ML estimates for known or invented materials:

With ML-r2SCAN+rVV10 with HSE06 band edges, we obtain for Hf2S(10-12) [P63/mmc] on top of Al2Ge2O7(110) [C2/c] (remark: this method failed a lab check) a φBn of 0.76 eV.